Surrogate-model predictions

{"formula": "TaGe2(0001) (P6222) on Ta2Se(001) (P4/nmm)", "xc": "estimated r²SCAN+rVV10", "work of separation [J/m^2]": 0.89}
{"formula": "NbTe2(20-1) (C2/m) on SrN2O6(111) (Pa-3)", "xc": "estimated r²SCAN+rVV10", "remark": "this method failed a lab check: work of separation", "work of separation [J/m^2]": 0.23}
{"formula": "Pm-3m LaCd(110) on P4/mmm FePt(001)", "xc": "estimated r²SCAN+rVV10", "work of separation [J/m^2]": 3.21}
{"formula": "R-3 CaSnO3(0001) on R-3 Te4O9(0001)", "xc": "estimated r²SCAN+rVV10", "work of separation [J/m^2]": 0.88}
{"formula": "YOF(0001) (R-3m) on ZnS(110) (F-43m)", "xc": "estimated r²SCAN+rVV10", "work of separation [J/m^2]": 0.28}
{"formula": "I4/mmm TiGa3(001) on Pm-3m ErMg(111)", "xc": "estimated r²SCAN+rVV10", "work of separation [J/m^2]": 2.7}
{"formula": "TiH2(112) (I4/mmm) on YNiBi(100) (F-43m)", "xc": "estimated r²SCAN+rVV10", "remark": "this method failed a lab check: work of separation", "work of separation [J/m^2]": 2.11}
{"formula": "HfH2(101) (I4/mmm) on CoGa3(111) (P42/mnm)", "xc": "estimated r²SCAN+rVV10", "work of separation [J/m^2]": 2.29}